# Estimates from a network trained on simulations for known or invented materials (not calculations)

Calculations on a sulfur-on-fluorine substitution in CICl2F3 (space group Cmce) (growth conditions giving the lowest defect formation energy) with ML-r2SCAN with HSE06 band edges (remark: further charges may be stable) yield an E_f(q = -1, EF = E_VBM) of 3.66 eV. With ML-r2SCAN+rVV10 with HSE06 band edges, we obtain for a lithium-on-magnesium substitution in MgZnSe2 (space group Pmn21) (growth conditions giving the lowest defect formation energy) (remark: further charges may be stable) an E_f(q = -1, EF = E_VBM) of 1.51 eV. With ML-r2SCAN+rVV10 with HSE06 band edges, we obtain for a fluorine-on-selenium substitution in gallium(II) selenide (GaSe) (space group P63/mmc) (growth conditions giving the lowest defect formation energy) (remark: further charges may be stable) an E_f(q = -1, EF = E_VBM) of 2.52 eV. With ML-r2SCAN+rVV10 with HSE06 band edges, we obtain for a nitrogen-on-aluminum antisite defect in InAlN2 (space group P-4m2) (growth conditions giving the lowest defect formation energy) (remark: further charges may be stable) an E_f(q = -1, EF = E_VBM) of 9.60 eV. With ML-r2SCAN with HSE06 band edges, we obtain for Sb on Ge's site in LaGeF7 (space group P21/c) (in the growth that favours it most) (remark: further charges may be stable) an E_f(q = -1, EF = E_VBM) of 6.29 eV. With ML-r2SCAN with HSE06 band edges, we obtain for the sulfur self-interstitial in YScCdS2O2 (space group Pm) (growth conditions giving the lowest defect formation energy) (remark: further charges may be stable) an E_f(q = -1, EF = E_VBM) of 4.32 eV. With ML-r2SCAN+rVV10 with HSE06 band edges, we obtain for an antimony-on-germanium substitution in In2GeSe (space group I-42d) (growth conditions giving the lowest defect formation energy) (remark: further charges may be stable) an E_f(q = -1, EF = E_VBM) of 2.13 eV. With ML-r2SCAN with HSE06 band edges, we obtain for the oxygen self-interstitial in scandium arsenate (ScAsO4) (space group P3121) (growth conditions giving the lowest defect formation energy) (remark: further charges may be stable) an E_f(q = -1, EF = E_VBM) of 6.31 eV.